Approximate values from a learned model for materials that may not exist:

Calculations on K₃ScB₂O₆ [P-3m1] with ML-r2SCAN, over all directions yield a me* of 0.7 m_e.